Surrogate-model predictions

Crystal & Space group & Case & Method & Remark & Result \\
\hline
HfO2 & Pca21 & vacancy of O next to interstitial Co & ML-HSE06 hybrid DFT & - & binding energy (positive if they attract) (Fermi level at the host's own trapped hole's level) -0.65 eV \\
α-alumina & R$\bar{3}$c, rhombohedral & defect pair of substitutional S on the O site and a vacancy on the O sublattice & ML-predicted HSE06 hybrid DFT & shallow levels aren't counted & transition level above valence band (+2/+1) 3.88 eV \\
SiC (silicon carbide) & P6$_{3}$mc, hexagonal & migration of the $\mathrm{In_{Si}}$–$\mathrm{V_{Si}}$ pair, 4H, q=+3 & ML-r2SCAN meta-GGA & - & migration barrier 5.17 eV \\